{"formula": "monoclinic Rh₃Mo₂Sn₁₂FeY₆", "sg": "C2/m, no. 12", "xc": "ML-r2SCAN meta-GGA", "magnetic moment [μ_B/atom]": 0.001}
{"formula": "tetragonal GaIrBaGe₂", "sg": "P4/nmm, no. 129", "xc": "ML-r2SCAN meta-GGA", "interband contribution to ε_2 at 5 eV": 7.79}
{"formula": "rhombohedral BAg₃S₃", "sg": "R3̄, no. 148", "xc": "ML-HSE06 hybrid DFT", "reflectance in the transparent region below the gap": 0.174}
{"formula": "triclinic Mo₄Lu₅O₁₆", "sg": "P1, no. 1", "xc": "ML-r²SCAN+U", "hole density-of-states effective mass [m₀]": 5.1}
{"formula": "monoclinic CaGeS₂", "sg": "Pm, no. 6", "xc": "ML-r²SCAN+rVV10", "incompressibility K [GPa]": 49}
{"formula": "orthorhombic NiH₂₄C₂₂Br₂O₈", "sg": "P2₁2₁2, no. 18", "xc": "ML-r²SCAN+rVV10", "predicted min. direct gap [eV]": 2.26}
{"formula": "Pm3̄m MgPd(100) grown on Cmcm Fe₃Al₂Si₄(021)", "xc": "ML-r²SCAN+rVV10", "smallest cross-interface atomic separation [Å]": 2.27}
{"formula": "cubic CrY₂H₆", "sg": "Fm3̄m, no. 225", "xc": "ML-r²SCAN shifted to the HSE06 gap", "n at 589 nm": 3.24}
{"formula": "SrCdSn2Se5", "sg": "Pc", "xc": "ML-r²SCAN+rVV10", "magnetic moment [μ_B/atom]": 0.000}
{"formula": "monoclinic SnNi₇Co₂₄Sc₃₂", "sg": "C2/m, no. 12", "xc": "ML-r2SCAN meta-GGA", "lightness (L*)": 74.5}
{"formula": "C18H18N4NiO6", "sg": "P-1", "xc": "ML-r²SCAN+rVV10", "single-crystal elastic constant C33 [GPa]": 43}
{"formula": "orthorhombic SnUCe₆S₁₃", "sg": "Amm2, no. 38", "xc": "ML-r²SCAN+rVV10", "lightness (L*)": 59.1}
{"formula": "wurtz-kesterite SnCdAg₂S₄", "xc": "ML-r²SCAN and r²SCAN+rVV10", "optical anisotropy Δn": 0.035}
{"formula": "tetragonal TaEuO₄", "sg": "I4₁/a, no. 88", "xc": "ML-r²SCAN shifted to the HSE06 gap", "ordinary-ray index of refraction at a wavelength of 589 nm": 2.06}
{"formula": "RhCaPdGa2", "sg": "I-4m2", "xc": "ML-r2SCAN meta-GGA", "D(E_F) [per eV per atom]": 0.391}
{"formula": "trigonal Au₂NiLa₆", "sg": "P3̄m1, no. 164", "xc": "ML-r2SCAN meta-GGA", "energy gain of the FM state over the most stable alternative spin configuration [meV per magnetic atom]": 0}
{"formula": "hexagonal KF", "sg": "P6₃/mmc, no. 194", "xc": "ML-r²SCAN, of the electrons alone, at long wavelengths", "refr. index": 1.392}
{"formula": "TaAl3As2O12", "sg": "P2/c", "xc": "ML-r²SCAN+SOC", "bandgap (r2SCAN, SOC included) [eV]": 3.34}
{"formula": "monoclinic AgNb₂GdRb₂SbO₁₀", "sg": "C2, no. 5", "xc": "ML-r2SCAN meta-GGA", "energy offset between the first and second valence bands [eV]": 0.858}
{"formula": "monoclinic Cu₄Ni₅Ag₂", "sg": "C2/m, no. 12", "xc": "ML-r2SCAN meta-GGA", "volume magnetization μ_0M [T]": 0.179}
{"formula": "Ca3YCo8", "sg": "R3m", "xc": "ML-r2SCAN meta-GGA", "N(E_F) with SOC [per eV per atom]": 0.89}
{"formula": "triclinic Nb₂LaAgO₇", "sg": "P1, no. 1", "xc": "ML-r2SCAN meta-GGA", "longitudinal sound velocity v_L [km/s]": 5.29}
{"formula": "rhombohedral UBi₂NaS₆", "sg": "R3, no. 146", "xc": "ML-r²SCAN+rVV10", "phonon free energy at 298 K [meV atom⁻¹]": -32}
{"formula": "rhombohedral CaPbBa₃S₆", "sg": "R3̄c, no. 167", "xc": "ML-r²SCAN+rVV10 and r²SCAN", "maximum IR mode intensity [km/mol]": 1418}
{"formula": "monoclinic MgCuYSe₃", "sg": "P2₁/m, no. 11", "case": "(101̄)-oriented surface", "xc": "ML-r2SCAN meta-GGA", "predicted band gap energy at the crystal face [eV]": 0.90}
{"formula": "monoclinic InGaLa₂O₆", "sg": "Pm, no. 6", "xc": "ML-r2SCAN meta-GGA", "Debye temperature from the mean lattice vibrational frequency [K]": 574}
{"formula": "TiNi2Ga on InGaAs2(001)", "xc": "ML-r²SCAN with HSE06 band edges", "remark": "this method failed a lab check", "p-type SBH [eV]": 0.70}
{"formula": "orthorhombic ThSr₂Cl₈", "sg": "Immm, no. 71", "xc": "ML-r2SCAN meta-GGA", "r2SCAN-calculated gap in the absence of spin-orbit effects [eV]": 4.22}
{"formula": "triclinic V₂In₅Se₆", "sg": "P1, no. 1", "xc": "ML-r2SCAN meta-GGA", "max. atomic moment [μ_B]": 1.92}
{"formula": "GdSnAl4Si2", "sg": "R-3m", "xc": "ML-r2SCAN meta-GGA", "imaginary part of the dielectric constant at a wavelength of 633 nm": 23.8}
{"formula": "LaZrTa3O11", "sg": "Pccm", "xc": "ML-r2SCAN meta-GGA", "predicted smallest direct gap including spin–orbit coupling (SOC) [eV]": 3.60}
{"formula": "KVO4", "sg": "P1", "xc": "ML-HSE06 hybrid DFT", "optical anisotropy Δn": 0.246}